Estimated by a model fitted to DFT

film of BaMoO3 (100) [Pm-3m] on Pt2Si (112) [I4/mmm] / estimated r2SCAN+rVV10 / ideal work of separation 1.78 J/m2
Pnma LaRhO3(001) on Pm-3m RbCaF3(110) / estimated r2SCAN+rVV10 / ideal work of separation 1.02 J/m2
Pm-3m LaMg(110) on Fm-3m TiN(100) / estimated r2SCAN+rVV10 / ideal work of separation 1.63 J/m2
Pm-3m FeNi3(110) on R-3c AlF3(10-14) / estimated r2SCAN+rVV10 (remark: this method failed a lab check: work of separation) / ideal work of separation 0.85 J/m2
film of V3B2 (201) [P4/mbm] on SrS2 (112) [I4/mcm] / estimated r2SCAN+rVV10 (remark: this method failed a lab check: work of separation) / ideal work of separation 3 J/m2
Fm-3m Pb(100) on P4/nmm AgLaOS(001) / estimated r2SCAN+rVV10 (remark: this method failed a lab check: work of separation) / ideal work of separation 1.17 J/m2
film of HoRh (100) [Pm-3m] on LiTa3O8 (110) [C2/c] / estimated r2SCAN+rVV10 (remark: this method failed a lab check: work of separation) / ideal work of separation 1.92 J/m2
film of Sr3P2O8 (0001) [R-3m] on KLaTe2 (0001) [R-3m] / estimated r2SCAN+rVV10 / ideal work of separation 0.52 J/m2